Estimates, from a fitted model

Each compound, then its ML-estimated volume per atom [Å³]
SnAsH15Si6Pt2 is 13.72
Li2SnSe0.1S2.9 is 21.9
AgKS2 is 24.9
RbP3Ru2O12 is 13.35
PrRh2B2 is 14.43
SnMoO4 is 11.63
K3MnCd2O6 is 15.17
Cu3LiOs0.4Te0.6O6 is 11.19
Rb2AlCoF8 is 14.49
Cs2Na4Co2O5 is 17.32
Na2BH3C9Br4F2 is 16.77
Sc5Si6Au4 is 17.15
Sr2Fe2Se2OF2 is 17.34
Cs3Nb2SiSe11 is 31.5
Co3Te2P2S14 is 22.6
Na3LaB2O6 is 12.43
Sr0.1Ba0.9H4C4O6 (space group P21/c) is 10.78
BaGe0.6Te0.4O3 is 16.86
V2Zn3S8 is 20.9
La3AgGeS7 is 23.0
KGaTe2 is 32.2
K13Hf10P4Cl3 is 30.8
Rb2PdC4N4Cl2 is 21.3
RbPrH4 is 17.20
Ba3PN3H (space group #176) is 21.1
CuSi7 is 18.18
NiNa8F2O4 (space group P21/c) is 13.62
Na4TlFeSnSe6 is 26.7
CsV2CrS7 is 24.2
DyCo4PbO7 is 12.46
VCF3 is 11.51
SrAsH7C2O8 is 10.32